Values estimated by a neural network for possibly hypothetical materials:

Within ML-r2SCAN meta-GGA, UBe24ReGe2B15 in P1 is found to have an ωp,min of 1.09 eV.

Sr9La3Ge9Au7 in I4/mmm was studied in ML-r2SCAN meta-GGA, where its ωp,min equals 0.59 eV.

ordered CaHf0.5Zr0.5As2 in No. 10 was studied in ML-r2SCAN meta-GGA, where its ωp,min equals 1.76 eV.

Within ML-r2SCAN meta-GGA, Sc3Ru2PtAl3 in P63/mmc is found to have an ωp,min of 2.67 eV.

Within ML-r2SCAN meta-GGA, Zn3Cd3Cu2Au in No. 6 is found to have an ωp,min of 6.76 eV.

Within ML-r2SCAN meta-GGA, Ca3Y4Ga4Si2Rh8 in No. 99 is found to have an ωp,min of 2.27 eV.

Within ML-r2SCAN meta-GGA, RhCoO3 in P-1 is found to have an ωp,min of 0.69 eV.

BaLaMn2Te5 in No. 123 was studied in ML-r²SCAN+rVV10, where its ωp,min equals 0.17 eV.

CrVS2 in No. 62 was studied in ML-r2SCAN meta-GGA, where its ωp,min equals 0.67 eV.

Within ML-r2SCAN meta-GGA, CaLa3Ba4 in No. 47 is found to have an ωp,min of 1.34 eV.

MnTi3S8 in No. 166 was studied in ML-r²SCAN+rVV10, where its ωp,min equals 0.33 eV.

Ca2Zn3AuIn4 in No. 115 was studied in ML-r2SCAN meta-GGA, where its ωp,min equals 5.34 eV.

Sc2ZnFe6Pd2Pt in P3m1 was studied in ML-r2SCAN meta-GGA, where its ωp,min equals 2.59 eV.

Within ML-r2SCAN meta-GGA, Ge4Bi3PtAu3 in No. 6 is found to have an ωp,min of 3.88 eV.

Sr8OAs3Se4 in No. 65 was studied in ML-r2SCAN meta-GGA, where its ωp,min equals 0.29 eV.

Within ML-r2SCAN meta-GGA, Pd3Cu4Au in No. 123 is found to have an ωp,min of 5.62 eV.